Estimates, from a fitted model

Columns: ML-estimated enthalpy of formation [eV/atom]; ML-estimated thermal conductivity [W/(m K)]; ML-estimated shear modulus [GPa]; ML-estimated Debye temperature Θ_D [kelvin]; ML-estimated mean atomic volume [Å³]
bismuth selenochloride (Pnma) -0.66 0.92 12.5 149 27.4
Ca9ZnSn4As2P2 -0.9 2.02 29.5 283 27.0
I2Pt -0.16 2.54 10.3 120 32.3
BeNiZr2 -0.34 13.6 43.6 325 16.27
Ba2Al2S5 -2.0 1.17 21.1 261 25.8
Mo0.15Pd1.85 -0.04 26.7 56 286 14.69
SmGaO3 -3.1 6.1 92 513 11.34
Ba4Be2B8P2O15 -2.8 2.86 39.9 413 13.30
LuOF -4.2 5.7 75 380 12.65
Rb2CuBr4 -1.4 0.85 5.7 125 33.8
AlGd2IO4 (P4/mmm) -3.4 2.59 45.5 324 16.51
Hf8N -0.55 12.5 66 234 20.0
MgSn6As4S19 -0.47 1.20 15.5 222 23.9
Fe7Gd3 -0.10 11.0 46.9 302 16.58
LaAl0.14Ni4.86 -0.27 31.8 60 368 14.39
La3Ga11 -0.55 24.0 39.5 303 20.6